Estimated by a model fitted to DFT

formula & functional & remark & result \\
\hline
hexagonal YCu$_{5}$(10$\bar{1}$0) on top of cubic LaS(100) & ML-predicted r²SCAN+rVV10 & - & work per unit area to separate the interface into two free surfaces 1.63 J/m^2 \\
P63/mmc Ho(0001) on I4/mcm Ta2Ni(110) & ML-predicted r²SCAN+rVV10 & - & work per unit area to separate the interface into two free surfaces 4 J/m^2 \\
palmierite-type Ba$_{3}$P$_{2}$O$_{8}$(0001) on top of tetragonal MnF$_{2}$(101) & ML-predicted r²SCAN+rVV10 & - & work per unit area to separate the interface into two free surfaces 0.43 J/m^2 \\
P21/c NdS2(010) on F-43m AlP(110) & ML-predicted r²SCAN+rVV10 & - & work per unit area to separate the interface into two free surfaces 0.86 J/m^2 \\
orthorhombic SrNbO$_{3}$(100) on top of tetragonal Mo$_{2}$B(001) & ML-predicted r²SCAN+rVV10 & - & work per unit area to separate the interface into two free surfaces 2.54 J/m^2 \\
rhombohedral NiS(02$\bar{2}$1) on top of tetragonal Na$_{2}$HgO$_{2}$(110) & ML-predicted r²SCAN+rVV10 & this method failed a lab check: work of separation & work per unit area to separate the interface into two free surfaces 0.6 J/m^2 \\
Fm-3m Ni(111) on I-42d CuAlTe2(001) & ML-predicted r²SCAN+rVV10 & this method failed a lab check: work of separation & work per unit area to separate the interface into two free surfaces 1.96 J/m^2 \\
tetragonal TiGa$_{3}$(112) on top of WC-type MoP(0001) & ML-predicted r²SCAN+rVV10 & - & work per unit area to separate the interface into two free surfaces 4.32 J/m^2 \\
hexagonal Pt$_{2}$Ge(10$\bar{1}$0) on top of monoclinic Te$_{2}$O$_{5}$(10$\bar{1}$) & ML-predicted r²SCAN+rVV10 & this method failed a lab check: work of separation & work per unit area to separate the interface into two free surfaces 1.27 J/m^2 \\
hexagonal YB$_{2}$(10$\bar{1}$0) on top of hexagonal Hf$_{5}$Si$_{3}$(0001) & ML-predicted r²SCAN+rVV10 & - & work per unit area to separate the interface into two free surfaces 5.37 J/m^2 \\
P42/mnm TiO2(100) on F-43m BP(100) & ML-predicted r²SCAN+rVV10 & - & work per unit area to separate the interface into two free surfaces 2.13 J/m^2 \\
P63/mmc GaS(0001) on P-3m1 Ge2Sb2Te5(0001) & ML-predicted r²SCAN+rVV10 & - & work per unit area to separate the interface into two free surfaces 0.22 J/m^2 \\
P21/m ZrS3(001) on F-43m YNiBi(110) & ML-predicted r²SCAN+rVV10 & - & work per unit area to separate the interface into two free surfaces 1.05 J/m^2 \\
β′-NbRu(101) on top of orthorhombic Pd$_{3}$Te$_{2}$(010) & ML-predicted r²SCAN+rVV10 & - & work per unit area to separate the interface into two free surfaces 2.93 J/m^2 \\
C15 HfMo$_{2}$(111) on top of hexagonal Zn(10$\bar{1}$0) & ML-predicted r²SCAN+rVV10 & - & work per unit area to separate the interface into two free surfaces 3.67 J/m^2 \\
Im-3m W(110) on R-3c TeO3(11-20) & ML-predicted r²SCAN+rVV10 & this method failed a lab check: work of separation & work per unit area to separate the interface into two free surfaces 6.03 J/m^2 \\
R-3m LiPb(01-12) on Pm-3n Nb3Te(110) & ML-predicted r²SCAN+rVV10 & - & work per unit area to separate the interface into two free surfaces 2.18 J/m^2 \\
B2 HoRh(111) on top of tetragonal FePd(101) & ML-predicted r²SCAN+rVV10 & - & work per unit area to separate the interface into two free surfaces 3.34 J/m^2 \\
tetragonal Zr$_{3}$Te(100) on top of cubic Ir(110) & ML-predicted r²SCAN+rVV10 & - & work per unit area to separate the interface into two free surfaces 5.22 J/m^2 \\
CsCl-type TmTl(110) on top of rhombohedral B$_{6}$P(10$\bar{1}$1) & ML-predicted r²SCAN+rVV10 & this method failed a lab check: work of separation & work per unit area to separate the interface into two free surfaces 3 J/m^2 \\
cubic AlP(110) on top of trigonal Ho$_{2}$O$_{2}$Se(01$\bar{1}$1) & ML-predicted r²SCAN+rVV10 & - & work per unit area to separate the interface into two free surfaces 0.99 J/m^2 \\
cubic TmMg(100) on top of monoclinic TaON(100) & ML-predicted r²SCAN+rVV10 & this method failed a lab check: work of separation & work per unit area to separate the interface into two free surfaces 3.22 J/m^2 \\
P63/mmc Tc(0001) on Pm-3m Cu3Au(111) & ML-predicted r²SCAN+rVV10 & - & work per unit area to separate the interface into two free surfaces 4.24 J/m^2 \\
interface between Ir(001) and TiC(110) (rock salt type) & ML-predicted r²SCAN+rVV10 & this method has passed no lab check, and failed one on pairs that react & reversible work per unit area to separate the interface into two free surfaces 5.67 J/m^2 \\